Note: every value here is a machine-learned estimate of the named method's result; none was calculated or measured. Some random noise has been added.

Note on a film of Al(111) on MoO2(010) with 5.0 H atoms per square nanometre at the interface (remark: not checked against measurements): work of separation with ML-predicted r²SCAN is 1.4 J m⁻².
The entry for Pb(001)/Pd2Si(10-11) with 3.5 Ti atoms per square nanometre between film and substrate (remark: this method has passed no lab check, and failed one on pairs that react) records the ML-predicted r2SCAN+rVV10 relaxed interfacial work of separation as 1.7 J m⁻².
For a system consisting of an overlayer of CuAu(101) on NaF(001) with 6.4 atoms of S per square nanometre at the buried interface (remark: this method failed a lab check: a work of adhesion's change between two substrates), the ML-predicted r2SCAN+rVV10 relaxed work of adhesion is 0.3 J m⁻².
Based on ML-predicted r2SCAN+rVV10, the relaxed work of separation for the CoAl(110)/rutile-structured TiO2(101) interface after the addition of 7.0 S atoms per square nanometre (remark: this method failed a lab check: a work of adhesion's change between two substrates) is estimated at about 0.4 J m⁻².
The ML-predicted r2SCAN+rVV10 number for the relaxed separation work (lower of the values for leaving the impurity on the film or on the substrate) of the TiN(001)/B-terminated MgB2(0001) interface after the addition of 6.1 F atoms per square nanometre (remark: this method has passed no lab check, and failed one on pairs that react) is about 0.7 J m⁻².
If you need the relaxed work of adhesion for Nb(110) in contact with V2C(111) across an interface containing 1.0e15 atoms/cm² of O (remark: this method has passed no lab check, and failed one on pairs that react), ML-predicted r2SCAN+rVV10 gives about 2.6 J m⁻².
When an overlayer of Cd(0001) on CoSi(110) with 1/3 ML of H at the buried interface (remark: this method has passed no lab check, and failed one on pairs that react) is treated with ML-predicted r2SCAN+rVV10, the relaxed interfacial work of separation is 1.00 J m⁻².
The ML-predicted r²SCAN functional places the film-substrate work of separation (including relaxation, with the impurity remaining on the surface where it is more stable) for TiN(001) bonded to C49-structured TiSi2(111) with H impurities at 1.5e14 cm⁻² in between (remark: not checked against measurements) at about 1.06 J m⁻².
Based on ML-predicted r2SCAN+rVV10, the relaxed film-substrate work of separation for Ru(0001) deposited over 6.9 atoms/nm² of Zr on baddeleyite-structured HfO2(-111) (remark: this method failed a lab check: a work of adhesion's change between two substrates) is estimated at 1.99 J m⁻².
Going by ML-predicted r²SCAN, the relaxed separation work (lower of the values for leaving the impurity on the film or on the substrate) for Tl(0001) on MgB2(10-11) with S at an areal density of 12.4 nm^-2 where the two meet (remark: not checked against measurements) should be 1.3 J m⁻².
For Pt3Sn(111) on O-terminated PdCoO2(0001) with F at a coverage of 1/2 ML where the two meet (remark: this method has passed no lab check, and failed one on pairs that react), we find the ML-predicted r2SCAN+rVV10 film-substrate work of separation (including relaxation, with the impurity remaining on the surface where it is more stable) to be 0.6 J m⁻².
Here the work of adhesion (energy per area to part the interface into relaxed surfaces, leaving the impurity where the energy is lower) for CaF2(111) covered first with 7.0 atoms of H per square nanometre and then with Sn(100) (remark: this method failed a lab check: a work of adhesion's change between two substrates) is given by ML-predicted r2SCAN+rVV10 as 0.4 J m⁻².
When YB2(10-11) coated with NiAl(110), with N at 0.50 monolayer coverage at the boundary (remark: not checked against measurements) is treated with ML-predicted r²SCAN, the relaxed work of adhesion is about 1.50 J m⁻².
ML-predicted r²SCAN work of adhesion (energy per area to part the interface into relaxed surfaces, leaving the impurity where the energy is lower) for the interface between W(110) and B-terminated W2B(001) containing an amount of O equivalent to 0.22 ML (remark: not checked against measurements): about 3.3 J m⁻².
